Estimates, from a fitted model

# ML-estimated mean atomic volume [Å³]; ML-estimated Young's modulus [GPa]; ML-estimated thermal conductivity [W m⁻¹ K⁻¹]; ML-estimated bulk modulus [GPa]; ML-estimated heat of formation [eV/atom]
ScCa2BrO3 is 16.0 110 3.55 80 -3.4
monoclinic AgSbS3F6 [C2/m] is 17.6 21.0 0.72 19 -1.5
Cu0.99Ag0.01P2 is 16.2 131 2.64 90 -0.19
Pd0.96Zn0.04N0.56 is 12.2 134 9.1 200 0.11
AuAlCe is 22 86 6.8 80 -0.74
Yb0.9Sm0.1AgO2 is 15.2 100 2.88 110 -2.4
RbGeClO6 is 15.1 47.8 2.24 34 -0.9
Cd2Nd2O5 is 14.8 121 2.19 120 -2.6